Estimated by a model fitted to DFT

Task: estimate the ML-r2SCAN+rVV10 result for Fm-3m CoSi2(110) on Fdd2 Ag2O3(010) (remark: this method failed a lab check: work of separation).
Answer: interface separation energy 6.85 J m-2

Q: What does ML-r2SCAN+rVV10 give for the Im-3m Mo (110)/F-43m CdSe (100) interface (remark: this method failed a lab check: work of separation)?
A: The interface separation energy is 2.42 J m-2.

Task: estimate the ML-r2SCAN+rVV10 result for Pa-3 MgSe2(100) on Fd-3m C(100).
Answer: interface separation energy 2.03 J m-2

Q: What does ML-r2SCAN+rVV10 give for the Fd-3m NdMg2 (100)/Pnma NiSi (111) interface?
A: The interface separation energy is 3.05 J m-2.

Q: What does ML-r2SCAN+rVV10 give for the Fm-3m YSe (100)/I-42d ZnGeAs2 (100) interface (remark: this method failed a lab check: work of separation)?
A: The interface separation energy is 1.3 J m-2.

Q: What does ML-r2SCAN+rVV10 give for the P6_3/mmc MoTe2 (0001)/R-3m KErS2 (0001) interface?
A: The interface separation energy is 0.22 J m-2.

Task: estimate the ML-r2SCAN+rVV10 result for Fddd TiSi2(010) on Imm2 Cu2SnTe3(010).
Answer: interface separation energy 1.46 J m-2

Task: estimate the ML-r2SCAN+rVV10 result for AgMg(110) on ZrC(110) (rock salt structure) (remark: this method has passed no lab check, and failed one on pairs that react).
Answer: work of interfacial separation per unit area 2.49 J m-2

Q: What does ML-r2SCAN+rVV10 give for the interface between Al3Sc (111) and ZrC (110) (remark: this method has passed no lab check, and failed one on pairs that react)?
A: The work of interfacial separation per unit area is 3.76 J m-2.

Task: estimate the ML-r2SCAN+rVV10 result for the I4/m Ti5Se4 (110)/P6/mmm YGa2 (10-11) interface.
Answer: interface separation energy 1.22 J m-2

Q: What does ML-r2SCAN+rVV10 give for P63/mmc AlTi4N3(0001) on C2/c LiTa3O8(110) (remark: this method failed a lab check: work of separation)?
A: The interface separation energy is 2.62 J m-2.

Q: What does ML-r2SCAN+rVV10 give for the interface between Y (0001) and Si2N2O (110) (remark: this method failed its lab check)?
A: The work of interfacial separation per unit area is 2.77 J m-2.